Surrogate-model predictions

| compound | symmetry | case | theory | remark | result |
|---|---|---|---|---|---|
| cubic In2O3 | - | W substituting for In as a nearest neighbour of Cl at an interstitial site | ML-estimated HSE06 | shallow levels aren't counted | transition level above valence band (+3/+2) 2.38 eV |
| alpha-quartz SiO2 | P3221 | chromium interstitial beside a Sn_Si substitution | ML-HSE06 | - | charge-neutral pair binding energy 1.58 eV |
| Hf0.5Zr0.5O2 in hafnia's polar orthorhombic form, with Hf and Zr in alternate (001) planes | - | nearest-neighbor pair of Fe replacing a Hf atom and Ca in place of one Hf atom | ML-HSE06 | - | stabilization energy of the pair in Ca_Hf(0) + Fe_Hf(0) → Ca_Hf–Fe_Hf(0) 0.65 eV |
| m-HfO2 | - | calcium at a hafnium site paired with substitutional copper on the hafnium sublattice | ML-estimated HSE06 | shallow levels aren't counted | ε(-2/-3) above the valence band maximum 1.76 eV |
| crystalline InGaZnO4, with Ga and Zn ordered in rows | - | nearest-neighbor pair of substitutional Zn on the Ga sublattice and a Cd atom occupying an In site | surrogate HSE06 | - | binding energy (positive if they attract) (Cd_In(+1) + Zn_Ga(0) → Cd_In–Zn_Ga(+1)) 0.22 eV |
| rutile SnO2 | P42/mnm | complex of Ga substituting for Sn and substitutional Mg on the Sn sublattice | estimated HSE06 | - | binding energy for E_F pinned at mid-gap 0.01 eV |
| rutile GeO2 | P42/mnm | C on O's site next to interstitial Na | surrogate HSE06 | - | neutral complex dissociation energy 2.1 eV |
| orthorhombic Si2N2O | - | Cl_N-F_N complex | ML-predicted HSE06 | - | reaction energy gain for Cl_N(-2) + F_N(-2) → Cl_N–F_N(-4) -0.6 eV |
| beta-Ga2O3 | C2/m | Zn on Ga's site next to interstitial K | estimated HSE06 | shallow levels aren't counted | E(+2/+1) − E_VBM 0.38 eV |
| zinc-blende GaAs | - | complex of boron in place of one gallium atom and titanium replacing a gallium atom | ML-predicted HSE06 | - | binding energy (positive if they attract) (between neutral defects) 0.04 eV |
| Ni | Fm-3m | As migration by the vacancy mechanism, fcc, on Ni's site, paired with a vacancy of Ni | ML-estimated r2SCAN | - | migration barrier 1.25 eV |
| zinc-blende AlAs | - | -5 state of Li_Al with a neighbouring V_Al | estimated HSE06 | - | rate-limiting migration barrier 1.75 eV |
| alpha-BeO | - | complex of a Ga_Be substitution and Y on the Be site | ML-HSE06 | - | binding energy of the neutral pair 3.09 eV |
| cubic BN | - | Be-on-B substitution in the first coordination shell of the Ga-on-B substitution | estimated HSE06 | shallow levels aren't counted | CBM-referenced depth of ε(0/-1) 5.36 eV |
| InP | F-43m | gallium hopping via vacancies, zinc-blende, on P's site, paired with a vacancy of P, charge -1 | estimated HSE06 | - | diffusion barrier 2.35 eV |
| anatase TiO2 | I41/amd | Si-on-Ti substitution paired with Nb substituting for Ti at nearest-neighbour distance | ML-HSE06 | - | binding energy of the complex formed via Nb_Ti(+1) + Si_Ti(0) → Nb_Ti–Si_Ti(+1) 0.06 eV |
| LaAlO3 | R-3c | interstitial Co atom carrying total charge +3, rhombohedral | ML-predicted r2SCAN | - | migration barrier 2.51 eV |
| CaF2 | Fm-3m | interstitial In atoms [+1], fluorite-type | surrogate r2SCAN | - | long-range migration barrier 1.22 eV |
| α-Al2O3 | - | nearest-neighbour configuration of the Sn_Al substitutional defect and substitutional Sn on the Al site | ML-estimated HSE06 | - | binding energy with the Fermi level at mid-gap -0.47 eV |
| HfSiO4 | I41/amd | complex of iron on the hafnium site and a Na_Si substitution | ML-predicted HSE06 | - | binding energy (positive if they attract) (Fe_Hf(0) + Na_Si(0) → Fe_Hf–Na_Si(0)) 1.4 eV |
| zinc-blende SiC | - | 1NN complex of substitutional B on the C site with substitutional Ga on the C site | ML-estimated HSE06 | shallow levels aren't counted | ε(0/-1) referenced to the valence band edge 1.42 eV |
| B4 ZnO | - | interstitial nitrogen beside a fluorine atom occupying an oxygen site | surrogate HSE06 | shallow levels aren't counted | ε(+2/+1) measured down from the conduction band edge 2.17 eV |
| C | - | interstitial S atom in charge state -2, diamond-cubic | surrogate r2SCAN | - | long-range migration barrier 3.66 eV |
| ZrO2 | P21/c | selenium migration by the vacancy mechanism, monoclinic, on O's site, paired with a vacancy of O, charge -2 | ML-predicted HSE06 | - | migration barrier 3.2 eV |